# ML estimates for materials that may not exist (not first-principles results)

ML-HSE06+SOC gives the SiGe (78.125% Ge)/In$_{0.375}$Ga$_{0.625}$As$_{0.5}$P$_{0.5}$ interface grown on Ge(110) (remark: this method failed a lab check) a valence band discontinuity ΔE$_{v}$ (positive if higher in the first layer) of 0.54 eV.
ML-HSE06+SOC gives the ZnSe/ZnCdS (62.5% Zn) interface grown on In$_{0.875}$Al$_{0.125}$As(001) (remark: this method failed a lab check) a valence band discontinuity ΔE$_{v}$ (positive if higher in the first layer) of 0.44 eV.
ML-HSE06+SOC predicts that Zn0.4375Cd0.5625S0.25Te0.75/Al0.9375Ga0.0625Sb on InAs0.9375Sb0.0625(110) (remark: this method failed a lab check) has a valence band discontinuity ΔE$_{v}$ (positive if higher in the first layer) of -0.62 eV.
ML-HSE06+SOC predicts that In0.125Al0.8125Ga0.0625N/Al0.375Ga0.625N on Al0.1875Ga0.8125N(0001) (remark: this method failed a lab check) has a valence band discontinuity ΔE$_{v}$ (positive if higher in the first layer) of -0.16 eV.
ML-HSE06+SOC predicts that the InGaP (56.25% In)/AlGaAs (12.5% Al) interface grown on Al$_{0.9375}$Ga$_{0.0625}$As(001) (remark: this method failed a lab check) has a valence band discontinuity ΔE$_{v}$ (positive if higher in the first layer) of -0.38 eV.
ML-HSE06+SOC predicts that InAs0.375P0.625/CdS0.6875Se0.3125 on GaAs(001) (remark: this method failed a lab check) has a valence band discontinuity ΔE$_{v}$ (positive if higher in the first layer) of 0.98 eV.
ML-HSE06+SOC predicts that In0.0625Al0.25Ga0.6875As/AlAs0.9375Sb0.0625 on Al0.875Ga0.125As(001) (remark: this method failed a lab check) has a valence band discontinuity ΔE$_{v}$ (positive if higher in the first layer) of 0.30 eV.
ML-HSE06+SOC gives the InGaAs (12.5% In)/Al$_{0.5625}$Ga$_{0.4375}$P$_{0.1875}$Sb$_{0.8125}$ interface grown on GaSb(001) (remark: this method failed a lab check) a valence band discontinuity ΔE$_{v}$ (positive if higher in the first layer) of 0.04 eV.
ML-HSE06+SOC predicts that GaAs0.3125Sb0.6875/InP0.625Sb0.375 on InP(001) (remark: this method failed a lab check) has a valence band discontinuity ΔE$_{v}$ (positive if higher in the first layer) of 0.16 eV.
ML-HSE06+SOC gives the SiGe (50% Ge)/SiGe (28.125% Ge) interface grown on Si$_{0.9375}$Ge$_{0.0625}$(001) (remark: this method failed a lab check) a valence band discontinuity ΔE$_{v}$ (positive if higher in the first layer) of 0.23 eV.
ML-HSE06+SOC predicts that the SiGe (6.25% Ge)/SiSn (65.625% Sn) interface grown on Si$_{0.75}$Ge$_{0.25}$(001) (remark: this method failed a lab check) has a valence band discontinuity ΔE$_{v}$ (positive if higher in the first layer) of -1.06 eV.
ML-HSE06+SOC predicts that the SiGe (25% Ge)/InGaAs (25% In) interface grown on Si$_{0.75}$Ge$_{0.25}$(110) (remark: this method failed a lab check) has a valence band discontinuity ΔE$_{v}$ (positive if higher in the first layer) of -0.37 eV.